Estimated by a model fitted to DFT

crystal, space group, system, theory, remark, result
"zircon, ZrSiO4", -, Ti substituting for Si and a vacancy on the Si sublattice side by side, surrogate HSE06, -, energy gain upon Ti_Si(0) + v_Si(-4) → Ti_Si–v_Si(-4) 0.33 eV
α-Al2O3, -, B_Al-C_O pair, ML-predicted HSE06, -, pair binding energy (B_Al(0) + C_O(+3) → B_Al–C_O(+3)) 2.69 eV
monoclinic ZrO2, -, nearest-neighbour configuration of F at an interstitial site and one N atom in an interstitial position, surrogate HSE06, shallow levels aren't counted, -2/-3 thermodynamic level (from VBM) 3.86 eV
SiC, -, "mobile interstitial Ta with charge +5, 3C", ML-r2SCAN, -, migration barrier 3.38 eV
rutile SnO2, P42/mnm, nearest-neighbour configuration of substitutional Sb on the Sn site and one Mn atom in place of a host Sn atom, surrogate HSE06, shallow levels aren't counted, transition level above valence band (+1/0) 2.02 eV
cubic diamond (C), -, first-neighbour pair formed by N occupying one C site and an extra Mn atom between lattice sites, surrogate HSE06, -, binding energy (positive if they attract) (N_C(+1) + Mn_i(+1) → N_C–Mn_i(+2)) 0.56 eV
InGaZnO4, P2/m, "substitutional Re on the Ga sublattice next to substitutional Sn on the Ga sublattice, an ordered alloy", ML-HSE06, -, Fermi-level-dependent binding energy at mid-gap -0.91 eV
monoclinic HfO2, P21/c, single C atom replacing Hf in the first coordination shell of W at a site normally held by Hf, ML-estimated HSE06, -, pair binding energy (C_Hf(0) + W_Hf(+1) → C_Hf–W_Hf(+1)) 0.74 eV
wurtzite AlN, P63mc, La at an Al site paired with an Y_Al substitution, ML-HSE06, -, neutral binding energy -0.04 eV
c-In2O3, -, Ag-on-In substitution paired with one Br atom in place of a host O atom at nearest-neighbour distance, estimated HSE06, shallow levels aren't counted, thermodynamic +1/-1 level above the valence band 1.32 eV
beta-Ga2O3, -, As substituting for O in the first coordination shell of the N-on-O substitution, ML-estimated HSE06, -, energy released by the reaction As_O(+3) + N_O(+1) → As_O–N_O(+4) 1.86 eV
silicon, -, complex of Pd replacing a Si atom and a Zn_Si substitution, ML-HSE06, -, charge-conserving binding energy for Pd_Si(+1) + Zn_Si(-1) → Pd_Si–Zn_Si(0) 1.93 eV
2H-WS2, P63/mmc, Al on W's site next to interstitial Be, ML-estimated HSE06, shallow levels aren't counted, transition level for 0/-1 relative to the VBM 0.37 eV
wurtzite ZnO, -, Sn on Zn's site next to interstitial Zn, ML-HSE06, -, "energy lowering upon pairing, Sn_Zn(+2) + Zn_i(+2) → Sn_Zn–Zn_i(+4) -1.9 eV"
wurtzite GaN, P63mc, Sr on the Ga sublattice next to Si occupying one Ga site, ML-predicted HSE06, -, binding energy (positive if they attract) (Si_Ga(+1) + Sr_Ga(0) → Si_Ga–Sr_Ga(+1)) 0.45 eV
α-quartz SiO2, -, 1NN complex of one Re atom in place of a host Si atom with the C_O substitutional defect, ML-predicted HSE06, -, binding energy (positive if they attract) (between neutral defects) 3.24 eV
ZrN, -, "S(N) diffusing via V(N), rock-salt", estimated r2SCAN, -, migration barrier 3.94 eV
cubic Y2O3, Ia-3, scandium at an yttrium site next to a N_i interstitial, surrogate HSE06, shallow levels aren't counted, +1/0 thermodynamic level (from VBM) 2.52 eV
zinc-blende InP, F-43m, Co_i interstitial beside boron substituting for indium, ML-predicted HSE06, -, binding energy (positive if they attract) (Fermi level at mid-gap) 0.22 eV
BAs, -, "Ru on interstitial sites [+1], zinc-blende", ML-HSE06, -, energy barrier for diffusion (excluding formation) 1.99 eV
fluorite CeO2, -, nearest-neighbor pair of Sc substituting for Ce and a Ba atom occupying a Ce site, estimated HSE06, shallow levels aren't counted, thermodynamic charge transition level (0/-1) from the valence band 0.95 eV
zinc-blende ZnS, -, Al_Zn-N_S complex, ML-predicted HSE06, -, binding energy (positive if they attract) (Fermi level at mid-gap) 1.01 eV
β-Si3N4, -, Al_Si-O_N pair, ML-HSE06, -, "complex binding energy, Al_Si(-1) + O_N(-1) → Al_Si–O_N(-2) -0.38 eV"
zinc-blende GaAs, F-43m, La on Ga's site next to a vacancy of As, ML-estimated HSE06, shallow levels aren't counted, position of the +1/-1 level above the VBM 0.77 eV
rhombohedral LaAlO3, -, W at a site normally held by La directly beside Sb substituting for La, ML-HSE06, -, fixed-charge binding energy for Sb_La(0) + W_La(+2) → Sb_La–W_La(+2) 0.63 eV
rutile GeO2, P42/mnm, first-neighbour pair formed by a single B atom replacing Ge and a single Sc atom replacing Ge, surrogate HSE06, -, binding energy (positive if they attract) (B_Ge(0) + Sc_Ge(0) → B_Ge–Sc_Ge(0)) 1.26 eV
rock-salt MgO, -, N replacing an O atom beside Cl replacing an O atom, estimated HSE06, -, pair binding energy at total charge 0 0.48 eV
"Hf0.5Zr0.5O2 in hafnia's polar orthorhombic form, with Hf and Zr in alternate (001) planes", -, B_Zr-In_Hf pair, ML-predicted HSE06, shallow levels aren't counted, 0/-2 ionization level above the VBM 1.39 eV
HfSiO4, -, "C atom at an interstitial site, q = 0, zircon-type", ML-estimated r2SCAN, -, kinetic barrier to long-range diffusion 1.7 eV
zinc-blende GaP, F-43m, La on Ga's site next to O on P's site, ML-HSE06, -, binding energy (positive if they attract) (La_Ga(0) + O_P(+1) → La_Ga–O_P(+1)) 1.1 eV
SiGe, -, "O(i), q = -2, ordered zinc-blende", ML-predicted HSE06, -, hopping barrier for long-range diffusion 1.7 eV
h-BN, P63/mmc, Re at a site normally held by B in the first coordination shell of a single B atom replacing N, ML-predicted HSE06, -, binding energy of the +2 complex 2.23 eV